{"compound": "amorphous Ga0.9Nb0.1O1.6 on Si", "method": "ML-r2SCAN with hybrid band edges", "remark": "a learned potential made the glass; this method failed a lab check", "conduction-band offset (Ga0.9Nb0.1O1.6 minus Si) [eV]": -0.25}
{"compound": "monoclinic CaAgF5", "space_group": "C2/c", "system": "(11-2) slab, from the bulk band edges", "method": "ML-r2SCAN+U", "E_vac − E_VBM [eV]": 8.47}
{"compound": "cubic Ca3BiN(110) on top of monoclinic AlGa3N4(010) [wurtzite (11-20)]", "method": "ML-r2SCAN+rVV10 with HSE06 band edges", "valence-band offset (Ca3BiN minus AlGa3N4) [eV]": 2.98}
{"compound": "orthorhombic Al2ZnFe3", "space_group": "Pnma", "system": "Al vacancy (V_Al) diffusion, path: the easiest", "method": "ML-r2SCAN on a learned potential's paths", "migration barrier Em [eV]": 0.66}
{"compound": "monolayer SnS on Rh(111)", "method": "ML-r2SCAN+rVV10", "work of separation without relaxation [J/m2]": 2.05}
{"compound": "hexagonal neodymium oxyfluoride (NdOF)", "space_group": "P-62m", "system": "(20-21) slab, from the bulk band edges", "method": "ML-HSE06", "remark": "4f levels left out", "E_vac − E_VBM [eV]": 6.87}
{"compound": "cubic Al4NAs3", "space_group": "P-43m", "system": "neutral N-site vacancy, N-rich", "method": "ML-r2SCAN+rVV10", "E_form [eV]": 3.80}
{"compound": "ZnZrV2O8", "space_group": "I-4m2", "system": "Li on Zn's site", "method": "ML-r2SCAN with HSE06 band edges", "remark": "further charges may be stable", "acceptor level (0/−) above Ev [eV]": 0.66}
{"compound": "tetragonal TeO2(101) on a tetragonal SrWO4(001) substrate, coincidence cell 3", "method": "ML-r2SCAN+rVV10", "remark": "this method failed a lab check", "W_sep [J/m2]": 0.53}
{"compound": "LaHO", "space_group": "P4/nmm", "method": "ML-r2SCAN", "εs": 16.6}
{"compound": "crystalline PdRe gate electrode on a-HfSiO4, interfacial oxygen 7 nm⁻²", "method": "ML-r2SCAN", "remark": "a learned potential made the glass", "ideal work of separation with unrelaxed surfaces [J/m2]": 1.11}
{"compound": "hexagonal Pt2B(0001) on an orthorhombic CaH2(011) substrate", "method": "ML-r2SCAN+rVV10", "remark": "this method failed a lab check", "W_sep [J/m2]": 2.15}